Learned estimates of DFT results for materials that may not exist:

According to ML-r2SCAN, a (132)-oriented Mg6RhAg5 surface (Cmmm, #65) has a work function of 4.1 eV.
According to an ML model of the study of a defect (r2SCAN, against HSE06's band edges), H at an interstitial site in ordered Hf0.75Zr0.25O2 (P-1, #2) (remark: further charges may be stable) has a defect's formation energy in mid-gap, under the growth that favours it of 1.0 eV.
At the ML-r2SCAN+rVV10, without spin-orbit coupling, averaged at 300 K, over all directions level, Sr2PH (P4/nmm, #129) shows a mean hole mass of 0.8 mₑ.
At the ML-RPBE level, a (11-21)-oriented epsilon-triiron nitride surface shows an adsorption energy of H by RPBE of -0.6 eV.
According to ML-r2SCAN+rVV10, boron tantalum yttrium oxide glass (Ta/(B+Ta+Y) = 0.4, Y/(B+Ta+Y) = 0.09) (remark: a learned potential made the glass) has a Young's modulus of 68 GPa.
According to ML-r2SCAN, La17YBi6O36 (P1, #1) has a bulk modulus of 83 GPa.
According to ML-r2SCAN, glassy Mo–Cu–K (57 at.% Mo, 32 at.% Cu and 11 at.% K) (remark: a learned potential made the glass) has a density of 7.7 g/cm³.
According to ML-r2SCAN, PtGa6Si2O9 (Fm-3m) (remark: without LO-TO splitting) has a highest zone-center phonon of 937 cm⁻¹.
At the ML-r2SCAN+rVV10 with HSE06 band edges level, the Dy2O2Te(103)/GaAs(110) interface (remark: 4f levels left out) shows a valence offset (film less substrate) of -0.4 eV.
At the ML-r2SCAN+rVV10 with HSE06 band edges level, monolayer MoTe2 on PdTe2 (remark: this method failed a lab check) shows an electron barrier of 0.8 eV.
According to ML-HSE06 with spin–orbit coupling, the interface of InxAl1−xAs (x = 0.875) with AlP1−xSbx (x = 0.75), (001) orientation, at the in-plane lattice constant of In0.9375Al0.0625As (remark: this method failed a lab check) has an electron barrier from the first layer into the second of 0.9 eV.
At the ML model of the study of a defect (r2SCAN, against HSE06's band edges) level, a Tc-on-Al substitution in ScAlO3 (scandium aluminate) (P21/m, #11) (remark: further charges may be stable) shows a defect's formation energy in mid-gap, under the growth that favours it of 1.3 eV.